Estimates for ideal, clean interfaces

IrO$_2$(100) (P4$_2$/mnm) on ZnRh$_2$O$_4$(110) (Fd$\bar{3}$m)
functional: ML-r²SCAN+rVV10
remark: this method failed a lab check: work of separation
work of separation: 2.62 J/m²

CuZn(110) coating on Si-ended caesium chloride-structured RuSi(111)
functional: ML-r²SCAN+rVV10
remark: this method has passed no lab check, and failed one on pairs that react
work of separation: 2.63 J/m²

NiMnSb(100) (F$\bar{4}$3m) on Ba$_3$TiS$_5$(001) (I4/mcm)
functional: ML-r²SCAN+rVV10
remark: this method failed a lab check: work of separation
work of separation: 1.16 J/m²

Fm-3m Cu(110) on P-62m Pd2Ge(10-10)
functional: ML-r²SCAN+rVV10
work of separation: 3.16 J/m²

Imma Ca3GeO(121) on Pm-3m PbTiO3(110)
functional: ML-r²SCAN+rVV10
work of separation: 1.66 J/m²

R-3c Ga2O3(10-11) on Pnma SrCaSn(100)
functional: ML-r²SCAN+rVV10
work of separation: 2.25 J/m²

Co$_2$MnGa(110) (Fm$\bar{3}$m) on BeF$_2$(10$\bar{1}$1) (P3$_1$21)
functional: ML-r²SCAN+rVV10
remark: this method failed a lab check: work of separation
work of separation: 0.6 J/m²

P63/mmc NiSb(10-11) on Immm Li2PdO2(011)
functional: ML-r²SCAN+rVV10
remark: this method failed a lab check: work of separation
work of separation: 1.03 J/m²

Im-3m Mo(110) on Pnnm InS(100)
functional: ML-r²SCAN+rVV10
remark: this method failed a lab check: work of separation
work of separation: 2.46 J/m²

Fm-3m Au(111) on Pm-3n W(100)
functional: ML-r²SCAN+rVV10
work of separation: 3.96 J/m²

Ni$_3$C(01$\bar{1}$2) (R$\bar{3}$c) on Ni$_2$In$_3$(01$\bar{1}$1) (P$\bar{3}$m1)
functional: ML-r²SCAN+rVV10
work of separation: 3.11 J/m²

PdTe(10$\bar{1}$0) (P6$_3$/mmc) on CaS(100) (Fm$\bar{3}$m)
functional: ML-r²SCAN+rVV10
remark: this method failed a lab check: work of separation
work of separation: 0.36 J/m²

MoS$_2$(0001) (P6$_3$/mmc) on AlAs(111)A (F$\bar{4}$3m)
functional: ML-r²SCAN+rVV10
work of separation: 0.36 J/m²

AlSb(100) (F$\bar{4}$3m) on OsSb$_2$(010) (Pnnm)
functional: ML-r²SCAN+rVV10
work of separation: 1.5 J/m²

In(101) coating on CuAl2-structured W$_2$B(101)
functional: ML-r²SCAN+rVV10
remark: this method has passed no lab check, and failed one on pairs that react
work of separation: 2.84 J/m²

TaSi$_2$(0001) (P6$_4$22) on Ba$_2$NF(0001) (R$\bar{3}$m)
functional: ML-r²SCAN+rVV10
remark: this method failed a lab check: work of separation
work of separation: 1.46 J/m²

Ti(0001) on Si3N4(0001) (β-silicon nitride structure)
functional: ML-r²SCAN+rVV10
remark: this method failed its lab check
work of separation: 4.47 J/m²

TiSb$_2$(112) (I4/mcm) on Sr$_3$SiO$_5$(110) (P4/ncc)
functional: ML-r²SCAN+rVV10
remark: this method failed a lab check: work of separation
work of separation: 1.31 J/m²

YSi$_2$(001) (I4$_1$/amd) on KZnF$_3$(100) (Pm$\bar{3}$m)
functional: ML-r²SCAN+rVV10
remark: this method failed a lab check: work of separation
work of separation: 0.79 J/m²

Rh(001) on NaCl(001) (rock salt structure)
functional: ML-r²SCAN+rVV10
remark: this method failed a lab check: a work of adhesion's change between two substrates
work of separation: 0.6 J/m²

Ca$_4$Bi$_2$O(001) (I4/mmm) on ZnF$_2$(100) (P4$_2$/mnm)
functional: ML-r²SCAN+rVV10
work of separation: 1.06 J/m²

Fe$_3$Si(110) (Fm$\bar{3}$m) on KLuS$_2$(0001) (R$\bar{3}$m)
functional: ML-r²SCAN+rVV10
remark: this method failed a lab check: work of separation
work of separation: 0.33 J/m²

AlAs(110) (F$\bar{4}$3m) on Bi$_2$O$_2$Te(103) (I4/mmm)
functional: ML-r²SCAN+rVV10
work of separation: 1.11 J/m²

Pd$_{13}$Te$_3$(111) (Fd$\bar{3}$m) on InTe(111) (Fm$\bar{3}$m)
functional: ML-r²SCAN+rVV10
work of separation: 2.5 J/m²